Estimates for ideal, clean interfaces

GeAsSe(001) grown on B(01-12)
functional: ML-estimated r2SCAN+rVV10
work of separation: 2.24 J/m²

Pm-3m ErMg(100) on Fm-3m CaSe(100)
functional: ML-estimated r2SCAN+rVV10
remark: this method failed a lab check: work of separation
work of separation: 0.96 J/m²

Hf2S(0001) grown on Ca3SiO(110)
functional: ML-estimated r2SCAN+rVV10
remark: this method failed a lab check: work of separation
work of separation: 1.83 J/m²

Ti5Se4(110) grown on AgInS2(110)
functional: ML-estimated r2SCAN+rVV10
remark: this method failed a lab check: work of separation
work of separation: 0.98 J/m²

Fm-3m Pt(110) on P42/nmc ZrO2(001)
functional: ML-estimated r2SCAN+rVV10
remark: this method failed a lab check: work of separation
work of separation: 1.54 J/m²

Co2FeAl(110) grown on Hf3Te2(001)
functional: ML-estimated r2SCAN+rVV10
work of separation: 0.86 J/m²

NdGa2(0001) grown on Ag2GeS3(100)
functional: ML-estimated r2SCAN+rVV10
remark: this method failed a lab check: work of separation
work of separation: 2.61 J/m²

P-3m1 Ni2In3(10-10) on Fddd InOF(100)
functional: ML-estimated r2SCAN+rVV10
remark: this method failed a lab check: work of separation
work of separation: 1.79 J/m²

RbBr(110) grown on Rb3AuO(110)
functional: ML-estimated r2SCAN+rVV10
work of separation: 0.24 J/m²

BaMoO3(100) grown on orthorhombic SrZrO3(001)
functional: ML-estimated r2SCAN+rVV10
remark: this method failed a lab check: work of separation
work of separation: 1.54 J/m²

SrSn(111) grown on YScO3(100)
functional: ML-estimated r2SCAN+rVV10
remark: this method failed a lab check: work of separation
work of separation: 1.14 J/m²

F-43m HfPdSn(110) on P3121 BeF2(01-11)
functional: ML-estimated r2SCAN+rVV10
work of separation: 1.28 J/m²

RhSi(100) grown on YZn(100)
functional: ML-estimated r2SCAN+rVV10
work of separation: 3.2 J/m²

Au(111) grown on Mg3Nb6O11(10-10)
functional: ML-estimated r2SCAN+rVV10
remark: this method failed a lab check: work of separation
work of separation: 1.49 J/m²

Fm-3m Pt(100) on P6422 TaSi2(10-10)
functional: ML-estimated r2SCAN+rVV10
work of separation: 5.2 J/m²

Fm-3m Al(100) on P-3m1 Ta2C(01-11)
functional: ML-estimated r2SCAN+rVV10
work of separation: 3.15 J/m²